Estimated by a model fitted to DFT

We ran surrogate r2SCAN+rVV10 on R-3m PtCoO2(01-12) on P-3m1 TiS2(0001) (remark: this method failed a lab check: work of separation) and found that its work of separation is 0.77 J/m².
We ran surrogate r2SCAN+rVV10 on a GaP (110) [F-43m]/LaTaO4 (100) [P2_1/c] stack and found that its work of separation is 0.9 J/m².
When TiAl (101) on rock salt-structured SrO (001) is calculated with surrogate r2SCAN+rVV10 (remark: this method failed a lab check: a work of adhesion's change between two substrates), the work of separation is 1.06 J/m².
When a BaI2 (100) [Pnma]/Na2PtO2 (011) [Immm] stack is calculated with surrogate r2SCAN+rVV10, the work of separation is 0.35 J/m².